- MgSe/In0.25Al0.625Ga0.125As0.75P0.25 on a (001) GaAs substrate: ML-HSE06+SOC (remark: this method failed a lab check) band offset VBM(MgSe) − VBM(In0.25Al0.625Ga0.125As0.75P0.25) -1.51 eV
- monoclinic SrMn(SeO3)2 [P2_1/c, No. 14]: ML-r2SCAN+U E_form -1.77 eV per atom
- tetragonal Pd6PH2 [P4/mmm, No. 123], (110) face: ML-r2SCAN+rVV10 WF 4.80 eV
- monoclinic NaTa3O8 [P2_1/c, No. 14], germanium substitutional on tantalum: an ML model of the study of a defect (r2SCAN, against HSE06's band edges) (remark: further charges may be stable) E_f(defect) at EF = (EV + EC)/2 for the most favorable chemical potentials 0.91 eV
- orthorhombic Na2RbSn2F7 [Imm2, No. 44]: ML-r2SCAN+rVV10 estimated band-gap energy 3.55 eV
- orthorhombic PtSi(100)/cubic BaSnO3(100) interface: ML-r2SCAN+rVV10 with HSE06 band edges (remark: this method failed a lab check) electron Schottky barrier -0.36 eV
- rhombohedral Cu3GeN3 [R-3, No. 148], temperature: 300 K: ML-r²SCAN lattice thermal conductivity without isotope scattering 3.6 W m-1 K-1
- rhombohedral SnSb2Te4 [R-3m, No. 166], neutral antimony monovacancy, antimony chemical potential at its upper limit: ML-r2SCAN+rVV10 formation energy E_f 0.47 eV